Surrogate-model predictions

With estimated r2SCAN+rVV10, we obtain for a film of YB4 (001) (P4/mbm) on NbC (100) (Fm-3m) a work of separation per unit area of 2.3 J m-2.